Neither calculated nor measured, every value below is a machine-learned model's estimate of what the named method would find. Some random noise has been added.

Method: ML-r2SCAN; property: interfacial segregation energy; structure: the N interstitial at the plane of contact between Y3Si5 and Ge (001) (remark: an idealized interface); value: -2.8 eV.
The ML-r2SCAN functional places the interfacial segregation energy for Se on a host lattice site located at the Si (111)/Nb3In boundary (remark: an idealized interface) at about -2.4 eV.
System: substitutional Sb at the interface that Si (001) forms with TiAl2 (relaxed from COD 1528043) (remark: an idealized interface); functional: ML-r2SCAN; segregation energy: 0.1 eV.
For a system consisting of an interface between WGe2 and Si (001) containing Ga substituting for Si (remark: an idealized interface), the ML-r2SCAN interface segregation energy is -0.7 eV.
The ML-r2SCAN data give the interfacial dopant segregation energy for the Al-on-Si substitution at the YRh5/Si (110) interface (remark: an idealized interface) as -1.9 eV.
Evaluating the dopant segregation energy for Zn at an interstitial site where BaSi meets Si (001) (remark: an idealized interface) with ML-r2SCAN gives about -2.0 eV.
System: an interface between Ir (fcc) and Ge (001) containing the B_i defect (remark: an idealized interface); functional: ML-r2SCAN; segregation energy (dopant energy at the best interface site minus that inside the semiconductor): -3.0 eV.
As for one Zn atom in place of a host Si atom located at the Si (111)/YGa2 boundary (remark: an idealized interface), the segregation energy per atom (most stable interface position minus a position inside the semiconductor) with ML-r2SCAN comes out at -2.3 eV.
We consider the Au_i defect at the interface of Si (001) with an overlayer of Ho2Si2O7 (remark: an idealized interface; a learned potential made the glass), for which the ML-r2SCAN segregation energy (energy change on moving the dopant from inside the semiconductor to its most stable interface site) is -1.73 eV.
Here the segregation energy for one W atom in an interstitial position at the interface of Si (001) with an overlayer of TiSb (remark: an idealized interface) is given by ML-r2SCAN as -2.5 eV.
System: one Ag atom in an interstitial position located at the Ge (111)/Au boundary (remark: an idealized interface); functional: ML-r2SCAN; interfacial segregation energy: about -1.7 eV.
